Estimates from a network trained on simulations for real and hypothetical materials

When Al on Mg's site in MgCd3S4 [P-43m] is calculated with ML-HSE06 (remark: further charges may be stable), the transition level above valence band (+1/0) is 2.66 eV.
We ran ML-r2SCAN+rVV10 on the (22-1) surface plane of K2TeS4 [C2/m] and found that its surface energy is 0.31 J/m2.
When the junction between Ga0.75In0.25P and AlP0.0625As0.9375 (substrate: GaAs(001)) is calculated with ML-HSE06+SOC (remark: this method failed a lab check), the electron barrier from the first layer into the second is -0.15 eV.
We ran ML-RPBE on the (10-1) surface of YHf3Zr9Sc3Fe32 [P1] and found that its adsorption energy of O by RPBE is -2.65 eV.
When Ta3V8Mo [P3m1] is calculated with ML-r2SCAN, the bulk modulus is 218 GPa.
When the junction between Al0.5In0.5P and GaSb0.75P0.25 (substrate: GaAs(110)) is calculated with ML-HSE06+SOC (remark: this method failed a lab check), the electron barrier from the first layer into the second is -0.06 eV.
We ran ML-r2SCAN on Ho2Co3Ru3C4 [Pmn21] and found that its phonon-limited resistivity at 300 K is 94 μΩ cm.
We ran an ML model of the study of adsorption in HSE06+D4 (starting from r2SCAN+rVV10's structures) on the (001) surface plane of La2PdBi2 [C2/m] and found that its adsorption energy of CO by HSE06+D4 is -0.99 eV.
We ran an ML model of a learned potential on a-GeMgTaOx (Ge:Mg:Ta = 77:20:3) and found that its density is 3.54 g/cm³.
When ZnC(NbO4)2 [C2/m] is calculated with ML-r2SCAN, the static dielectric constant is 25.0.
When the tetragonal Co2B (101)/NaTl-type LiGa (111) interface is calculated with ML-r2SCAN+rVV10 (remark: this method failed a lab check), the work of separation is 2.70 J/m².
When the tetragonal CuAl2 (211)/columbite CaNb2O6 (100) interface is calculated with ML-r2SCAN+rVV10 (remark: this method failed a lab check), the work of separation is 1.06 J/m².